# Output of a DFT surrogate

According to ML-r2SCAN, GaTaTiO₆ [P-31c] has a hole effective mass of 2.09 mₑ. According to ML-r2SCAN, Rb₂NaRhH₆ [P321] has a hole effective mass of 38 mₑ. At the ML-r2SCAN+rVV10 level, YPS4 [P-1] shows a hole effective mass of 1.91 mₑ. At the ML-r2SCAN+rVV10 level, C₁₀H₁₁BeO₂ [P2₁] shows a hole effective mass of 8.5 mₑ. At the ML-r2SCAN+rVV10 level, Cs₂LiSbSe₄ [Fddd] shows a hole effective mass of 2.08 mₑ. According to ML-r2SCAN+rVV10, ordered Ga₀.₅Al₀.₅Sb [I-42d] has a hole effective mass of 0.33 mₑ. According to ML-r2SCAN, Na₄Ge₃Se₈ [R3m] has a hole effective mass of 2.18 mₑ. At the ML-r2SCAN+U level, Mn₉(PO₄)₈ [P-1] shows a hole effective mass of 9.1 mₑ. According to ML-r2SCAN, Sr4ZnO5 [Pmn21] has a hole effective mass of 2.70 mₑ. According to ML-r2SCAN+rVV10, Th₂Tl₄InAg₂Br₁₅ [Cc] has a hole effective mass of 3.9 mₑ. At the ML-r2SCAN+rVV10 level, KAsH [P2₁/m] shows a hole effective mass of 0.93 mₑ. According to ML-r2SCAN+rVV10, Ba₂HOBr [P3m1] has a hole effective mass of 6.3 mₑ. According to ML-r2SCAN+rVV10, C₆H₈Ag₅N₃O₁₁Se₂ [C2/m] has a hole effective mass of 3.6 mₑ. At the ML-r2SCAN level, Hf₃Ni₄As₄ [I-42m] shows a hole effective mass of 0.86 mₑ. At the ML-r2SCAN level, Ca₃La₃Lu₂O₂F₁₇ [P2₁] shows a hole effective mass of 12.8 mₑ. At the ML-r2SCAN+U level, AgCd(SO4)2 [P-1] shows a hole effective mass of 4.8 mₑ.